At the ML-hybrid DFT (HSE06) level, a missing sulfur atom (VS) in ordered SrSe₀.₂S₀.₈ (C2/m) (remark: further charges may be stable) shows a (1+/0) level relative to the valence band maximum of 2.80 eV.
At the ML-hybrid DFT (HSE06) level, interstitial titanium (Tiᵢ) in Ca₄Cd₂P₆Rb₂Ti (C2/m) (remark: further charges may be stable) shows a (1+/0) level relative to the valence band maximum of 1.30 eV.
According to ML-hybrid DFT (HSE06), Sm on Ag's site in AgBiSe2 (R-3m) (remark: further charges may be stable; 4f levels left out) has a (1+/0) level relative to the valence band maximum of 0.74 eV.
According to ML-r2SCAN with HSE06 band edges, neodymium at the strontium position (Nd_Sr) in apatite-type SVAP (remark: further charges may be stable; 4f levels left out) has a (1+/0) level relative to the valence band maximum of 4.62 eV.
At the ML-hybrid DFT (HSE06) level, antisite strontium on the bismuth sublattice (SrBi) in BiNbO₆Sr₂ (Pn-3) (remark: further charges may be stable) shows a (1+/0) level relative to the valence band maximum of 0.24 eV.
According to ML-hybrid DFT (HSE06), antisite aluminum on the tellurium sublattice (AlTe) in aluminium telluride (I-42d) (remark: further charges may be stable) has a (1+/0) level relative to the valence band maximum of 1.10 eV.
According to ML-hybrid DFT (HSE06), O on P's site in Mg2SnGeP4 (I-4) (remark: further charges may be stable) has a (1+/0) level relative to the valence band maximum of 0.79 eV.
According to ML-hybrid DFT (HSE06), chlorine at the sulfur position (ClS) in FeS₁₅Si₉ (P-1) (remark: further charges may be stable) has a (1+/0) level relative to the valence band maximum of 1.46 eV.
At the ML-r2SCAN with HSE06 band edges level, F on O's site in CaZrV2O8 (I-4m2) (remark: further charges may be stable) shows a (1+/0) level relative to the valence band maximum of 3.17 eV.
At the ML-hybrid DFT (HSE06) level, a missing tellurium atom (VTe) in La₅NaTe₈ (I-4) (remark: further charges may be stable) shows a (1+/0) level relative to the valence band maximum of 1.64 eV.
At the ML-hybrid DFT (HSE06) level, interstitial Ca in CaInCrS4 (Imma) (remark: further charges may be stable) shows a (1+/0) level relative to the valence band maximum of 2.26 eV.
At the ML-hybrid DFT (HSE06) level, praseodymium at the calcium position (PrCa) in calcium gallate (Pna2₁) (remark: further charges may be stable; 4f levels left out) shows a (1+/0) level relative to the valence band maximum of 4.90 eV.
According to ML-r2SCAN with HSE06 band edges, antimony at the germanium position (SbGe) in ordered Ge₀.₂₅Si₀.₇₅ (P-4m2) (remark: further charges may be stable) has a (1+/0) level relative to the valence band maximum of 0.90 eV.
According to ML-r2SCAN with HSE06 band edges, a missing oxygen atom (VO) in C₁₁H₁₆O₃ (P-1) (remark: further charges may be stable) has a (1+/0) level relative to the valence band maximum of 0.81 eV.
At the ML-DD-RSH-CAM level, Li on Nb's site in Rb2LiNbS4 (Fddd) (remark: further charges may be stable) shows a (1+/0) level relative to the valence band maximum of 1.64 eV.
At the ML-hybrid DFT (HSE06) level, samarium at the lanthanum position (SmLa) in LaMg₂N₄Nb (Pmn2₁) (remark: further charges may be stable; 4f levels left out) shows a (1+/0) level relative to the valence band maximum of 0.01 eV.
According to ML-r2SCAN with HSE06 band edges, interstitial titanium (Tiᵢ) in titania (P4₂/nmc) (remark: further charges may be stable) has a (1+/0) level relative to the valence band maximum of 3.85 eV.
At the ML-hybrid DFT (HSE06) level, a missing oxygen atom (VO) in C₁₂H₁₀Br₂O₃ (P2₁/c) (remark: further charges may be stable) shows a (1+/0) level relative to the valence band maximum of 0.15 eV.
According to ML-r2SCAN+rVV10 with HSE06 band edges, interstitial H in MoSeS (R3m) (remark: further charges may be stable) has a (1+/0) level relative to the valence band maximum of 1.00 eV.
According to ML-r2SCAN+rVV10 with HSE06 band edges, F on S's site in CsSmSiS4 (P212121) (remark: further charges may be stable; 4f levels left out) has a (1+/0) level relative to the valence band maximum of 2.91 eV.
According to ML-r2SCAN+rVV10 with HSE06 band edges, interstitial H in CdZnSbAs (P212121) (remark: further charges may be stable) has a (1+/0) level relative to the valence band maximum of 0.50 eV.
According to ML-hybrid DFT (HSE06), interstitial fluorine (Fᵢ) in F₃K₂Tl (C2/m) (remark: further charges may be stable) has a (1+/0) level relative to the valence band maximum of 0.88 eV.
At the ML-r2SCAN with HSE06 band edges level, N on O's site in BaZn(BO3)F (P-6) (remark: further charges may be stable) shows a (1+/0) level relative to the valence band maximum of 0.61 eV.
At the ML-r2SCAN with HSE06 band edges level, nitrogen at the oxygen position (NO) in B₆Ba₇O₁₈Zr (R-3) (remark: further charges may be stable) shows a (1+/0) level relative to the valence band maximum of 0.67 eV.